Task: estimate the ML-r2SCAN+rVV10 result for La3Bi4 (Cmcm).
Answer: density of electronic states at εF 0.362 per eV per atom

Q: What does ML-r2SCAN give for Hf4Sc2Al21Au3 (P-3m1)?
A: The density of electronic states at εF is 0.273 per eV per atom.

Q: What does ML-r2SCAN give for Hf2ZrIrAu2Ga3 (Amm2)?
A: The density of electronic states at εF is 0.364 per eV per atom.

Task: estimate the ML-r2SCAN result for YRuAl (P4/nmm).
Answer: density of electronic states at εF 0.448 per eV per atom

Q: What does ML-r2SCAN give for SrCu2Al2 (I4/mmm)?
A: The density of electronic states at εF is 0.476 per eV per atom.

Q: What does ML-r2SCAN give for Ca3RhSi3 (P2/m)?
A: The density of electronic states at εF is 0.368 per eV per atom.

Task: estimate the ML-r2SCAN result for P5Pd9Pt6 (F-43m).
Answer: density of electronic states at εF 0.404 per eV per atom

Q: What does ML-r2SCAN give for Ba2Ni4AlP3 (P-4m2)?
A: The density of electronic states at εF is 0.675 per eV per atom.